Surrogate-model predictions

cubic ZrC(100) covered by tetragonal HfH2(101) | ML-predicted r²SCAN+rVV10 | interfacial work of separation 2.1 J/m²
P6/mmm LaGa2(10-11) on P6/mmm YGa2(0001) | ML-predicted r²SCAN+rVV10 | interfacial work of separation 1.99 J/m²